Machine-learning estimates, not calculations

[estimated DFT-HSE06] α-Al2O3, Na_Al-Si_Al pair: Eb (Na_Al[0] + Si_Al[+1] → (Na_Al–Si_Al)[+1], > 0 is attractive) = 0.53 eV
[ML-predicted DFT-r2SCAN] orthorhombic Si2N2O (Cmc2_1), titanium interstitial migration, +1 charge state: migration barrier = 0.81 eV
[estimated DFT-HSE06] α-quartz GeO2 (P3121), Cl on O's site next to a vacancy of Ge (remark: shallow levels aren't counted): trap level Et − Ev (0/-1) = 3.51 eV
[ML-estimated DFT-HSE06] polar orthorhombic HfO2 (Pca2_1), In_Hf-Ta_Hf pair: Eb (In_Hf[+1] + Ta_Hf[+1] → (In_Hf–Ta_Hf)[+2], > 0 is attractive) = -0.01 eV
[estimated DFT-HSE06] rutile TiO2 (P42/mnm), Al on Ti's site next to interstitial K: Eb (Al_Ti[0] + K_i[+1] → (Al_Ti–K_i)[+1], > 0 is attractive) = 0.24 eV
[ML-predicted DFT-HSE06] bixbyite In2O3 (Ia-3), Sr_In-Zn_In pair (remark: shallow levels aren't counted): trap level Et − Ev (0/-1) = 1.26 eV
[estimated DFT-HSE06] Si, Bi_Si-Hf_Si pair: Eb (Bi_Si[+1] + Hf_Si[0] → (Bi_Si–Hf_Si)[+1], > 0 is attractive) = 0.13 eV
[estimated DFT-r2SCAN] garnet Y3Al5O12 (Ia-3d), arsenic interstitial migration, +5 charge state: migration barrier = 1.74 eV